Machine-learning estimates, not calculations

Hf0.5Zr0.5O2 in hafnia's polar orthorhombic form, with Hf and Zr in alternate (001) planes, Ca at a site normally held by Zr adjacent to interstitial Fe | ML-HSE06 | binding energy of the -1 complex: 0.66 eV